Estimates, from a fitted model

For each compound: ML-estimated bulk modulus [GPa]; ML-estimated polycrystalline shear modulus [GPa]; ML-estimated Young's modulus [GPa]; ML-estimated volume per atom [Å³]; ML-estimated thermal conductivity κ [W/(m K)]
Mn4Ta2C4N4O11, 84 37.6 94 12.39 2.29
ReCoFeIr intermetallic, 279 143 364 12.83 25.4
YbPtGa4 intermetallic, 95 40.9 110 18.06 23.2
ScWNi2Sn2 intermetallic, 135 71 178 17.62 5.7
CoBr3O2, 19.9 13.0 32.6 21.8 2.58
Fe2Ta2Ba4Cl2O17, 76 34.1 87 15.24 1.72
vanadium silicide VSi, 176 113 285 13.20 22.4
Mo2GeC, 237 104 271 12.93 25.9
Cu3N0.98O0.03S0.02, 114 41.3 107 13.73 4.92
Ba0.92Mn4As7.5Ge4.5, 49.8 29.6 74 21.7 2.16
Nb0.2Mo0.8 intermetallic, 245 111 295 15.94 120
tin(IV) chloride (#217), 7.2 4.10 10.6 32.5 1.15
LaMn2 intermetallic, 55 24.3 62 20.3 3.41
PTe, 25.8 15.9 40.6 26.3 2.81
Ir0.29Rh0.71, 294 175 426 13.86 142
F2, 4.01 3.52 8.9 15.15 2.33
aluminum monosulfide, 31.9 21.3 53 20.9 11.6
Pr4Te3O4, 74 30.6 79 22.3 2.96
GeHfS4, 43.8 24.5 61 21.8 2.11
CrFe4 (C2/m), 152 86 224 11.87 18.7
HoAsS4, 44.8 20.0 50 23.2 2.19
Tb3Rh2Ge4, 107 54 141 19.40 9.6
EuNi0.95Pd0.05Ge3, 80 45.9 116 18.72 19.0
Ca0.15Sr0.85La2Ta2N6, 145 88 221 15.10 2.38